Surrogate-model predictions

1. ZrO2 (space group P4_2/nmc, #137), Pd_{i} diffusion, tetragonal, +3 charge state: ML-predicted hybrid DFT (HSE06) migration barrier 2.38 eV